Machine-learning estimates for real and hypothetical materials.

## KSn(SO4)F [P-1, #2]
ML-DFT (r2SCAN) results
effective mass of a hole (m*_h): 1.40 m₀

## LaTbS3 [P2_1/m, #11]
ML-DFT (r2SCAN) results
effective mass of a hole (m*_h): 0.79 m₀

## TlKFeI4 [P-1, #2]
ML-r2SCAN+U+rVV10 results
effective mass of a hole (m*_h): 4.5 m₀

## Cd3MnCl8 [R-3m, #166]
ML-r2SCAN+rVV10 results
effective mass of a hole (m*_h): 3.7 m₀

## Li2Pb3NpS6 [C2/m, #12]
ML-DFT (r2SCAN) results
effective mass of a hole (m*_h): 0.86 m₀

## Rb5ReO6 [C2/m, #12]
ML-DFT (r2SCAN) results
effective mass of a hole (m*_h): 9.5 m₀

## C9H10ClV3O [R3m, #160]
ML-r2SCAN+rVV10 results
effective mass of a hole (m*_h): 12.0 m₀

## Na4CaFeCoCuF14 [P2, #3]
ML-DFT (r2SCAN) results
effective mass of a hole (m*_h): 18.4 m₀

## YIn3CuMoO9 [F-43m, #216]
ML-r2SCAN+U results
effective mass of a hole (m*_h): 5.9 m₀

## SrMnF6 [P-31c, #163]
ML-r2SCAN+U+rVV10 results
effective mass of a hole (m*_h): 16.5 m₀

## BaAl2Se4 [I4/m]
ML-r2SCAN+rVV10 results
effective mass of a hole (m*_h): 1.03 m₀

## K2(ClO4)Cl [P4/nmm, #129]
ML-DFT (r2SCAN) results
effective mass of a hole (m*_h): 3.4 m₀